Within ML-HSE06, B2Ag2O5 in P3m1 is found to have an estimated band gap of 0.38 eV. CaCu2Ga5 in Immm was studied in ML-r²SCAN, where its formation energy equals -0.27 eV per atom. melt-quenched amorphous In37Se47Te16 was studied in ML-r²SCAN+rVV10 (remark: a learned potential made the glass), where its formation energy equals -0.47 eV/atom. Within ML-r²SCAN+rVV10, melt-quenched amorphous Al0.5Si0.34W0.16O1.342N0.379 (remark: a learned potential made the glass) is found to have a Young's modulus of 125 GPa. RhLaH3 in No. 221 was studied in ML-r²SCAN, where its plasma frequency equals 5.46 eV. PbTl3Cs3Br8 in No. 166 was studied in ML-r²SCAN+rVV10, where its estimated band gap equals 3.53 eV. BaZnOS(010) on BiOI(001) was studied in ML-r²SCAN+rVV10 with HSE06 band edges, where its valence offset (film less substrate) equals 0.81 eV. the (001) TiNa2Te3 surface in No. 12 was studied in ML-RPBE, where its adsorption energy of OH by RPBE equals 0.40 eV. Within ML-r²SCAN, Hg2Be3Lu4Na3P3O20 in No. 82 is found to have a shear modulus of 59 GPa. PbCo2H3As3O9 in No. 8 was studied in ML-r²SCAN+U (remark: without LO-TO splitting), where its highest zone-center phonon frequency equals 2876 cm⁻¹. CeAmO4 in Cmmm was studied in ML-r²SCAN+rVV10, where its estimated band gap equals 0.20 eV. melt-quenched amorphous 65.3Al2O3–34.7SnO2 (mol%) was studied in ML-r²SCAN+rVV10 (remark: a learned potential made the glass), where its density equals 4.16 g/cm³. Within ML-HSE06 + spin-orbit coupling, the junction between InxGa1−xAs (x = 0.5625) and ZnS1−xTex (x = 0.6875), (001) orientation, at the in-plane lattice constant of GaAs (remark: this method failed a lab check) is found to have a hole barrier from the first layer into the second of 0.22 eV. ordered Ba0.5Sr0.5CdSO in No. 194 was studied in ML-r²SCANh, where its electronic permittivity equals 4.48. AlLiCs2N2 in No. 72 was studied in ML-r²SCAN+rVV10, where its formation energy equals -0.61 eV per atom. Within ML-r²SCAN, the (010) Ag3In2ZnLiF14 surface in No. 9 is found to have a surface energy of 0.45 J/m². Si0.5625Ge0.4375/GaAs on GaAs(110) was studied in ML-HSE06 + spin-orbit coupling (remark: this method failed a lab check), where its electron barrier from the first layer into the second equals 0.17 eV. GaPtCoMn in No. 216 was studied in ML-r²SCAN, where its formation energy equals -0.53 eV per atom. Within an ML model of a dielectric-dependent hybrid + spin-orbit coupling, SrHfO3/Ba0.5Sr0.5Sn0.75Ge0.25O3 on LaScO3(001) (remark: this method failed a lab check) is found to have a hole barrier from the first layer into the second of -0.11 eV. Vacancy-mediated Si self-diffusion in YSi in No. 63 (path: the easiest) was studied in ML-r²SCAN on a learned potential's paths, where its migration barrier equals 0.87 eV. Dy(OH)3 in P63/m was studied in ML-r²SCAN, where its hole mass equals 1.17 m_e. Within ML-HSE06, C17H10FN3O2 in No. 2 is found to have an estimated band gap of 3.02 eV. I4/mcm W2B(211) on R-3 Te4O9(0001) was studied in ML-r²SCAN+rVV10 (remark: this method failed a lab check), where its work of separation equals 2.17 J/m². Ru in Au at 450 K was studied in ML-r²SCAN, where its free energy of segregation to grain boundaries equals -0.10 eV.